Estimates for ideal, clean interfaces

Within surrogate r²SCAN+rVV10, HgCdTe2 (001) [P-4m2] [zincblende (100)]/CoF2 (100) [P4_2/mnm] is found to have an ideal work of separation of 0.4 J/m².
Cmcm YGe3(010) on R32 Ni3S2(10-11) was studied in surrogate r²SCAN+rVV10, where its ideal work of separation equals 2.51 J/m².
Within surrogate r²SCAN+rVV10, I-42d ZnSiAs2(110) on P-4m2 InGaP2(112) [zincblende (110)] is found to have an ideal work of separation of 1.8 J/m².
P6/mmm BaAg5(0001) on Fm-3m TiN(100) was studied in surrogate r²SCAN+rVV10, where its ideal work of separation equals 1.23 J/m².
V2AlC (0001) [P6_3/mmc]/Ba3Nb2O8 (0001) [R-3m] was studied in surrogate r²SCAN+rVV10 (remark: this method failed a lab check: work of separation), where its ideal work of separation equals 1.3 J/m².
Within surrogate r²SCAN+rVV10, Cu3Au(111) on HfO2(001) (tetragonal zirconia structure) (remark: this method failed a lab check: a work of adhesion's change between two substrates) is found to have an ideal work of separation of 0.82 J/m².
P63mc AlN(10-10) on R-3m Bi4Te3(10-14) was studied in surrogate r²SCAN+rVV10, where its ideal work of separation equals 1.18 J/m².
Fm-3m Pd(110) on P21/m TaS3(10-2) was studied in surrogate r²SCAN+rVV10, where its ideal work of separation equals 1.65 J/m².
Within surrogate r²SCAN+rVV10, SrWO4 (001) [I4_1/a]/MgS (100) [Fm-3m] is found to have an ideal work of separation of 0.99 J/m².
Within surrogate r²SCAN+rVV10, Mg (10-10) [P6_3/mmc]/NiSi (001) [Pnma] is found to have an ideal work of separation of 2.3 J/m².
Within surrogate r²SCAN+rVV10, SrNbO3 (010) [Pnma]/Rh (111) [Fm-3m] is found to have an ideal work of separation of 3.34 J/m².
VNi3 (101) [I4/mmm]/NbO (100) [Pm-3m] was studied in surrogate r²SCAN+rVV10, where its ideal work of separation equals 4.28 J/m².
Im-3m Nb(110) on P-3m1 PdTe2(0001) was studied in surrogate r²SCAN+rVV10, where its ideal work of separation equals 2.5 J/m².
Within surrogate r²SCAN+rVV10, C2/c Y2MoO6(010) on P-4m2 Ga2AsP(112) [zincblende (110)] is found to have an ideal work of separation of 1.24 J/m².
P4/nmm BaZrN2(001) on P4/nmm AgLaOS(102) was studied in surrogate r²SCAN+rVV10, where its ideal work of separation equals 1.04 J/m².
Within surrogate r²SCAN+rVV10, Ti3O (0001) [P-31c]/Er (10-10) [P6_3/mmc] is found to have an ideal work of separation of 3.24 J/m².
Within surrogate r²SCAN+rVV10, LiAlGe (110) [F-43m]/BaAgSb (10-10) [P6_3/mmc] is found to have an ideal work of separation of 0.78 J/m².
LaMg (110) [Pm-3m]/ZnWO4 (110) [P2/c] was studied in surrogate r²SCAN+rVV10 (remark: this method failed a lab check: work of separation), where its ideal work of separation equals 2.74 J/m².
CuAu (101) [P4/mmm]/ZnWO4 (110) [P2/c] was studied in surrogate r²SCAN+rVV10 (remark: this method failed a lab check: work of separation), where its ideal work of separation equals 0.97 J/m².
PtSe2 (0001) [P-3m1]/CaTe (100) [Fm-3m] was studied in surrogate r²SCAN+rVV10 (remark: this method failed a lab check: work of separation), where its ideal work of separation equals 0.38 J/m².
MgB2 (10-10) [P6/mmm]/Li (110) [Im-3m] was studied in surrogate r²SCAN+rVV10, where its ideal work of separation equals 2.97 J/m².
Within surrogate r²SCAN+rVV10, Pm-3m NdCd(111) on Cmc21 Si2N2O(100) (remark: this method failed a lab check: work of separation) is found to have an ideal work of separation of 3.05 J/m².
NiMnSb (100) [F-43m]/TbAs (100) [Fm-3m] was studied in surrogate r²SCAN+rVV10, where its ideal work of separation equals 2.55 J/m².
Fm-3m Cu(110) on F-43m BP(100) was studied in surrogate r²SCAN+rVV10 (remark: this method failed a lab check: work of separation), where its ideal work of separation equals 3.06 J/m².
Within surrogate r²SCAN+rVV10, ZnV2O6 (201) [C2/m]/RuSb2 (110) [Pnnm] is found to have an ideal work of separation of 0.63 J/m².
P63/mcm Y5Si3(0001) on Fm-3m Pd(111) was studied in surrogate r²SCAN+rVV10, where its ideal work of separation equals 3.73 J/m².
Within surrogate r²SCAN+rVV10, Zn3Mo2O9 (001) [P2_1/m]/MgTe (11-20) [P6_3mc] is found to have an ideal work of separation of 1.21 J/m².
Within surrogate r²SCAN+rVV10, Ta2Ni (110) [I4/mcm]/Zr (0001) [P6_3/mmc] is found to have an ideal work of separation of 4.58 J/m².
Within surrogate r²SCAN+rVV10, the ZnO (11−20)–Cu3Au (111) interface (remark: this method failed a lab check: a work of adhesion's change between two substrates) is found to have an ideal work of separation of 1.33 J/m².
C (100) [Fd-3m]/CaH2 (001) [Pnma] was studied in surrogate r²SCAN+rVV10, where its ideal work of separation equals 2.75 J/m².
Within surrogate r²SCAN+rVV10, TiN (100) [Fm-3m]/BaAgP (10-12) [P6_3/mmc] (remark: this method failed a lab check: work of separation) is found to have an ideal work of separation of 0.88 J/m².
Fm-3m Ni(110) on P-31m Li2ZrF6(10-10) was studied in surrogate r²SCAN+rVV10 (remark: this method failed a lab check: work of separation), where its ideal work of separation equals 0.52 J/m².